At the ML-r²SCAN+rVV10 level, amorphous Ga₀.₀₉Si₀.₁₆Sb₀.₆₁Te₀.₁₄ (remark: a learned potential made the glass) shows a ΔE_form of 0.08 eV per atom.

According to ML-hybrid DFT (HSE06), the (112̄0) surface plane of Sr₄Al₂SnN₆ (R3̄m) (from the bulk band edges) has an ionisation energy of 2.58 eV.

According to ML-HSE06, on the structure from r²SCAN+rVV10, Ac₆WO₁₂ (R3̄) has an electronic contribution to the relative permittivity at the HSE06 level of 4.01.

At the ML-DFT (r2SCAN) level, Zr₂OsIrSb₂ (P4̄m2) shows an estimated energy gap of 0.00 eV.

According to ML-r²SCAN+rVV10, NaBa₂Sr₂SiS₄ (C2/c) (temperature: 300) has an average lattice thermal conductivity κ_L at room temperature without isotope scattering (Boltzmann transport equation, r2SCAN) of 2.44 W m-1 K-1.

At the ML-DFT (r2SCAN) level, the (101̄1) surface plane of CaIn₂As₂ (R3̄m) shows a surface energy σ of 0.73 J/m^2.

At the ML-DFT (r2SCAN) level, ZrAlZn5Pt6Au3 (P4mm) shows a plasma energy ħω_p of 5.02 eV.

At the ML-r²SCAN and r²SCAN+rVV10 level, K3HBr2 (P-3m1) shows a static k value of 5.31.